Surrogate-model predictions

Calculations on C2/m CuAl(11-2) covered by P6/mmm HfB2(10-11) with surrogate r2SCAN+rVV10 yield a work of separation of 3.21 J/m².

Calculations on R-3m Ti5Al2C3(0001) covered by P21/m MoTe2(001) with surrogate r2SCAN+rVV10 yield a work of separation of 2.29 J/m².

Calculations on R-3m Sb2Te3(0001) covered by Fm-3m SrF2(111) with surrogate r2SCAN+rVV10 yield a work of separation of 0.28 J/m².

With surrogate r2SCAN+rVV10, we obtain for R-3c IrF3(10-14) on P42/mnm RuIn3(101) a work of separation of 3.2 J/m².